Estimates, from a fitted model

# ML-estimated coefficient of thermal expansion [10⁻⁶/K]; ML-estimated volume modulus [GPa]; ML-estimated hardness [gigapascals]
Na2Ni2(SO4)3: 15, 60, 4.51
TbBi2OF7: 17, 78, 2.75
Ge2I (I4/mmm): 20, 27.2, 1.79
BCr0.79V0.21O3: 6.0, 193, 16.0
TiPt2Si (No. 225): 12, 208, 5.2
Fe0.3Mn0.7: 16, 124, 5.5
NbN0.4845C0.4845 (No. 225): 7.8, 308, 16.3
Mn2Sb0.97Ge0.03: 31, 53, 1.76